Estimated by a model fitted to DFT

Task: estimate the ML-DFT-HSE06 result for V_Zr-mediated Ni_Zr diffusion in tetragonal ZrO2 (P42/nmc) (charge state +2).
Answer: migration barrier 3.22 eV